amorphous HfO<sub>2</sub> covered by Au<sub>3</sub>Cd; ML-r2SCAN (remark: a learned potential made the glass; this method failed a lab check); WF_eff: 4.36 eV
crystalline Os3Zr on amorphous HfSiO4 with 7 O/nm² between them; ML-r2SCAN (remark: a learned potential made the glass; this method failed a lab check); WF_eff: 4.79 eV
Ni3Al on amorphous SiO2; ML-r2SCAN (remark: a learned potential made the glass; this method failed a lab check); WF_eff: 4.32 eV
amorphous ZrO<sub>2</sub> covered by AgY; ML-r2SCAN (remark: a learned potential made the glass; this method failed a lab check); WF_eff: 3.57 eV
amorphous HfO<sub>2</sub> covered by Ir<sub>3</sub>Hf, interfacial oxygen 4.5 nm⁻²; ML-r2SCAN (remark: a learned potential made the glass; this method failed a lab check); WF_eff: 4.76 eV
Fe3W on amorphous HfO2 with 4.5 O/nm² between them; ML-r2SCAN (remark: a learned potential made the glass; this method failed a lab check); WF_eff: 4.53 eV
amorphous Al<sub>2</sub>O<sub>3</sub> covered by largely disordered BeIr, interfacial oxygen 7 nm⁻²; ML-r2SCAN (remark: a learned potential made the glass; this method failed a lab check); WF_eff: 4.94 eV
amorphous HfSiO<sub>4</sub> covered by crystalline ReRu; ML-r2SCAN (remark: a learned potential made the glass; this method failed a lab check); WF_eff: 4.73 eV